Surrogate-model predictions

formula	method	remark	work of separation W_sep [J/m^2]
MgCu2-type HfMo2 (111) grown on tetragonal MgH2 (101)	estimated r²SCAN+rVV10	this method failed a lab check: work of separation	2.55
orthorhombic Ru4Si3 (001) grown on tetragonal Nb3B2 (100)	estimated r²SCAN+rVV10	-	4.86
Fd-3m LuRh2(111) on Fm-3m CoSi2(111)	estimated r²SCAN+rVV10	-	4.36
orthorhombic MgGeN2 (010) grown on rhombohedral InF3 (01-12)	estimated r²SCAN+rVV10	-	2.13
cubic GaSb (100) grown on cubic Mg2Si (110)	estimated r²SCAN+rVV10	-	0.98
monoclinic ScTaO4 (110) grown on zinc-blende BN (110)	estimated r²SCAN+rVV10	-	1.75
cubic MgPd (100) grown on cubic Ca (100)	estimated r²SCAN+rVV10	-	2.51
D019 Ti3Al (0001) grown on orthorhombic YSi (010)	estimated r²SCAN+rVV10	-	2.26
Fm-3m NbC(100) on R-3 CaPdF6(11-20)	estimated r²SCAN+rVV10	this method failed a lab check: work of separation	2.3
Sb(0001) on B-ended NbB2(0001) (aluminium diboride structure)	estimated r²SCAN+rVV10	this method has passed no lab check, and failed one on pairs that react	0.91
orthorhombic FeSe2 (010) grown on trigonal GeO2 (01-11)	estimated r²SCAN+rVV10	-	1.18
trigonal BaSb2O6 (10-11) grown on wolframite-type InNbO4 (110)	estimated r²SCAN+rVV10	-	1.49